Estimated by a model fitted to DFT

Within ML-estimated HSE06, the B_Hf-C_i complex in polar orthorhombic HfO2 (remark: shallow levels aren't counted) is found to have an energy of the +4/+3 transition above the valence band top of 0.1 eV.

Within surrogate HSE06, a nearest-neighbor pair of Re at a Si site and Ca replacing a Si atom in low quartz (SiO2) (remark: shallow levels aren't counted) is found to have a -1/-2 level relative to the VBM of 6.14 eV.